Machine-learning estimates, not calculations

tetragonal TaNi2(110) on cubic NbRh3(110) | estimated r2SCAN+rVV10 | W_sep: 5.02 J/m2
CuAu(101) on PdSi(011) (MnP structure) | estimated r2SCAN+rVV10 (remark: this method has passed no lab check, and failed one on pairs that react) | W_sep: 2.42 J/m2
Pt(111)/MgSiN2(100) | estimated r2SCAN+rVV10 (remark: this method failed its lab check) | W_sep: 2.5 J/m2
TiAl(101)/Sr-terminated SrVO3(001) | estimated r2SCAN+rVV10 (remark: this method has passed no lab check, and failed one on pairs that react) | W_sep: 1.02 J/m2
hexagonal MoC(11-20) on TaN(10-10) [P-62m] | estimated r2SCAN+rVV10 | W_sep: 6.81 J/m2
TiN(001)/TiSi(001) | estimated r2SCAN+rVV10 (remark: this method has passed no lab check, and failed one on pairs that react) | W_sep: 2.14 J/m2
rhombohedral PdCoO2(01-12) on monoclinic BaBiO3(10-1) | estimated r2SCAN+rVV10 (remark: this method failed a lab check: work of separation) | W_sep: 1.53 J/m2
hexagonal Ta4AlC3(0001) on 4H SiC(0001)B | estimated r2SCAN+rVV10 (remark: this method failed a lab check: work of separation) | W_sep: 5.47 J/m2
C2/m TaSb2(10-1) on Fm-3m Co(110) | estimated r2SCAN+rVV10 | W_sep: 2.66 J/m2
CuZn(110)/ScB2(10−11) | estimated r2SCAN+rVV10 (remark: this method has passed no lab check, and failed one on pairs that react) | W_sep: 2.69 J/m2
cubic InSb(110) on cubic Ag2O(110) | estimated r2SCAN+rVV10 | W_sep: 1.46 J/m2
hexagonal NiSb(0001) on orthorhombic BaCl2(001) | estimated r2SCAN+rVV10 (remark: this method failed a lab check: work of separation) | W_sep: 0.93 J/m2
monoclinic Co2Al9(001) on tetragonal BaHCl(001) | estimated r2SCAN+rVV10 (remark: this method failed a lab check: work of separation) | W_sep: 0.48 J/m2
I-42d MgSiAs2(001) on Fd-3m Co3O4(100) | estimated r2SCAN+rVV10 | W_sep: 3.72 J/m2
cubic Ca(100) on cubic CoSi(100) | estimated r2SCAN+rVV10 | W_sep: 2.24 J/m2
Pm-3m YZn(100) on Cmmm Ta5B6(010) | estimated r2SCAN+rVV10 | W_sep: 3.91 J/m2